Predictions of a model fitted to DFT for known or invented materials

* glassy S11Se40Zr49: ML-r²SCAN+rVV10 (remark: a learned potential made the glass) per-atom formation energy -1.31 eV atom⁻¹
* glassy Hf0.71Si0.2Ta0.09O2.045: ML-r²SCAN+rVV10 (remark: a learned potential made the glass) per-atom formation energy -3.49 eV atom⁻¹